Surrogate-model predictions

Si2N2O (Cmc21), Zr on Si's site next to interstitial Mn by estimated hybrid DFT (HSE06) (remark: shallow levels aren't counted) -> (−2/−3) thermodynamic transition level above the valence band edge 6.59 eV
elemental silicon-I, Ag_Si-Cl_i pair by ML-hybrid DFT (HSE06) (remark: shallow levels aren't counted) -> (+1/0) thermodynamic transition level above the valence band edge 0.38 eV
zinc-blende ZnSe (F-43m), In on Zn's site next to O on Se's site by ML-estimated hybrid DFT (HSE06) (remark: shallow levels aren't counted) -> (+1/−1) thermodynamic transition level above the valence band edge 2.38 eV
o-hafnium dioxide (Pca2_1), complex of a substitutional yttrium impurity at the hafnium site and a vanadium interstitial by ML-predicted hybrid DFT (HSE06) (remark: shallow levels aren't counted) -> (−2/−3) thermodynamic transition level above the valence band edge 5.57 eV